Machine-learning estimates, not calculations

monoclinic HfO2 in P21/c, Na on Hf's site next to interstitial Hf
functional: ML-estimated HSE06
binding energy (positive if they attract) (Na_Hf(-3) + Hf_i(+3) → Na_Hf–Hf_i(0)): 3.27 eV

alpha-Al2O3 in R-3c, no. 167, Al-site vacancy paired with Sn substituting for Al
functional: ML-estimated HSE06
binding energy (positive if they attract) (Sn_Al(+1) + v_Al(-3) → Sn_Al–v_Al(-2)): 1.73 eV

4H-SiC in P6_3mc, no. 186, interstitial Li paired with La substituting for C
functional: ML-HSE06
binding energy (positive if they attract) (La_C(+2) + Li_i(+1) → La_C–Li_i(+3)): 0.19 eV